Al$_{12}$Cu$_7$Ca$_2$ [P1] by ML-r²SCAN -> elastic constant (C11) 171 GPa
As$_3$IrS$_6$ [P2$_1$/m] by ML-r2SCAN+rVV10 -> Young's modulus 47.6 GPa
CuSc$_6$Sb$_2$TeO$_{18}$ [Pma2] by ML-r²SCAN -> vibrational free energy (1000 K) -186 meV/atom
SrRhAs2 [Cmcm] by ML-r²SCAN -> interband ε2 (3 eV) 8.0
Ru (0001) on SrF$_2$ (111) by ML-r2SCAN+rVV10 (remark: this method failed a lab check) -> contact angle 146 degrees
InIr$_2$Ta$_2$As [P$\bar{4}$m2] by ML-r2SCAN shifted to the HSE06 gap -> birefringence at 589 nm 0.045
Bi$_7$SnIn$_7$Ca$_3$Te$_{25}$ [P$\bar{1}$] by ML-r2SCAN+rVV10 shifted to the HSE06 gap -> predicted onset above band gap 0.275 eV
AgCdInPo3 [Cm] by ML-r2SCAN+rVV10 -> density 7.18 g/cm³
MoTiGe3 [P63/mmc] by ML-r²SCAN -> reflectance (450 nm) 51.4 %
Ga$_3$Rh$_4$NiCa$_2$ [P$\bar{4}$m2] by ML-r²SCAN -> resistivity times mean free path 22.8 ×10⁻¹⁶ Ω m²
Pb$_2$AuPd$_5$ [Pmma] by ML-r²SCAN -> least unscreened plasma energy over polarisations 3.24 eV
strontium orthoplumbate [I4/mmm], O$_\text{i}$, defect formation energy minimized over growth conditions by ML-r2SCAN with HSE06 band edges (remark: further charges may be stable) -> formation energy with Fermi level at valence band top (charge -1) 3.66 eV
Y3Sc2InGa [Fmm2] by ML-r²SCAN -> interband ε2 (2 eV) 16.5
Mn$_4$Bi$_3$NdO$_{12}$ [Pm] by ML-r2SCAN+U (remark: 4f moments left out) -> magnon bandwidth 82 meV
SrGaCu4 [Pca21] by ML-r²SCAN -> lowest plasmon 11.8 eV
Cmc21 WP2(010) on R-3m As(0001) by ML-r2SCAN+rVV10 -> contact potential 0.64 eV
Os$_3$Co [Pm$\bar{3}$m] by ML-r²SCAN -> states at Fermi level 0.79 per eV per atom
AuBaP [P6$_3$/mmc], (10$\bar{1}$2) facet by ML-r²SCAN -> tensile surface stress averaged over directions 0.17 N/m
Al$_3$NiZr$_2$ [P$\bar{1}$] by ML-r²SCAN -> colour CIELAB (L*) 76.0
Au (001) on NiSi (011) by ML-r2SCAN+rVV10 (remark: this method failed a lab check) -> work of adhesion (at most twice the metal's surface energy) 2.70 J/m²
Al$_2$Ce$_3$SrSi$_4$ [Cmmm] by ML-r²SCAN -> longitudinal sound speed 5.23 km/s
Sc2RuRh3 [P63/mmc] by ML-r²SCAN -> Young's modulus 172 GPa
Ga$_5$Ca$_2$AsSe$_9$ [F222] by ML-r²SCAN -> elastic constant (C11) 73 GPa
HfLi$_2$Sc$_2$ [I4/mmm] by ML-r²SCAN -> reflectance (550 nm) 58.7 %